## rhodium diarsenide (RhAs2) (space group Pnnm)
ML-r²SCAN results
C12: 95 GPa